| Formula | Space group | System | Method | Result |
|---|---|---|---|---|
| HfRh6Sn | P4/mmm | - | ML-DFT (r2SCAN) | absorptive part of the interband relative permittivity at 0.5 eV 59 |
| Hf2FePtSb2 | I-42d | - | ML-DFT (r2SCAN) | E(VB) − E(VB−1) 0.000 eV |
| HgSiI2 | R3m | - | ML-r²SCAN+rVV10 | in-plane (ab) hole effective mass 0.68 mₑ |
| NbOBr | P63 | 300 K | ML-r²SCAN+U+rVV10 | C_v-weighted anharmonic phonon linewidth as % of frequency 0.67 |
| W3ZrSe2S6 | P3m1 | - | ML-r²SCAN+rVV10 | glass limit of κ_lat 0.625 W/(m·K) |
| Na2MnTe2 | Ibam | at 300 K | ML-r²SCAN+rVV10 | lattice thermal conductivity at a grain size of 100 nm 0.86 W/(m·K) |
| C9H12ClN3O4 | P-1 | - | ML-r²SCAN+rVV10 | ρ 1.60 g/cm3 |
| Tl3Li3MgCl8 | R-3m | - | ML-DFT (r2SCAN) | ρ 4.09 g/cm3 |
| Cs3CoF6 | C2/m | - | ML-r²SCAN+U and HSE06 | birefringence 0.011 |
| MgIn4AgPd2 | I4/mmm | - | ML-DFT (r2SCAN) | reflectance (λ = 633 nm) 73.9 % |
| Sc8CoCu2Pd | P-4m2 | - | ML-DFT (r2SCAN) | Young's modulus 81 GPa |
| Mn3Cu4 | P4/nmm | - | ML-DFT (r2SCAN) | SOC-corrected cohesive energy 3.67 eV/atom |